Output of a DFT surrogate for known or invented materials:

formula & symmetry & theory & predicted band gap [eV] \\
\hline
Ag6CaO8 & P1 & ML-HSE & 0.1 \\
LiS$_5$SbSr$_2$ & Cmc2$_1$, orthorhombic & ML-HSE & 1.1 \\
CsLiCeCl6 & P-31c & ML-HSE & 3.3 \\
Ba10Be4Fe6Sb10N5 & I212121 & ML-HSE & 0.1 \\